Machine-learning estimates, not calculations

We ran surrogate r2SCAN+rVV10 on the YRh₂ (111) [Fd3̄m]/ZnO₂H₂ (001) [P2₁2₁2₁] interface (remark: this method failed a lab check: work of separation) and found that its work of separation is 2.3 J/m².
We ran surrogate r2SCAN+rVV10 on the Ni₃N (0001) [P6₃22]/Cu₃Ge (100) [Pmmn] interface and found that its work of separation is 4 J/m².
When TiAl (101) deposited on diamond-type C (111) is calculated with surrogate r2SCAN+rVV10 (remark: this method failed its lab check), the work of separation is 2.2 J/m².
When the Nb₄N₅ (100) [I4/m]/Be (101̄1) [P6₃/mmc] interface is calculated with surrogate r2SCAN+rVV10, the work of separation is 2.4 J/m².
We ran surrogate r2SCAN+rVV10 on the Zn (0001) [P6₃/mmc]/ZnF₂ (100) [P4₂/mnm] interface (remark: this method failed a lab check: work of separation) and found that its work of separation is 0.4 J/m².
When the TiTe₂ (0001) [P3̄m1]/PtIn₂ (110) [Fm3̄m] interface is calculated with surrogate r2SCAN+rVV10, the work of separation is 0.7 J/m².
When the ThO₂ (110) [Fm3̄m]/RuAs₂ (001) [Pnnm] interface is calculated with surrogate r2SCAN+rVV10, the work of separation is 1.4 J/m².
When I4/mcm W2B(001) on Fm-3m YSe(100) is calculated with surrogate r2SCAN+rVV10, the work of separation is 2.3 J/m².
We ran surrogate r2SCAN+rVV10 on the Ag (111) [Fm3̄m]/SmRh (111) [Pm3̄m] interface and found that its work of separation is 2.4 J/m².
We ran surrogate r2SCAN+rVV10 on the Ir₂Si (001) [Pnma]/TiAl (110) [P4/mmm] interface and found that its work of separation is 4.5 J/m².
When the NbTe₄ (100) [P4/mcc]/TiC (100) [Fm3̄m] interface is calculated with surrogate r2SCAN+rVV10, the work of separation is 0.6 J/m².
We ran surrogate r2SCAN+rVV10 on the TaAs₂ (201̄) [C2/m]/Pt (110) [Fm3̄m] interface and found that its work of separation is 3.2 J/m².